Estimated by a model fitted to DFT

formula; method; remark; separation work [J/m2]
trigonal GeO2(01-11)/cubic Bi4Si3O12(110) interface; ML-predicted r2SCAN+rVV10; -; 1.59
orthorhombic NiGe(101)/hexagonal ThNi2(0001) interface; ML-predicted r2SCAN+rVV10; -; 3.82
cubic FeCo(110)/hexagonal LaZn5(10-10) interface; ML-predicted r2SCAN+rVV10; -; 3.29
hexagonal Mg(0001)/cubic CsCl(100) interface; ML-predicted r2SCAN+rVV10; this method failed a lab check: work of separation; 0.26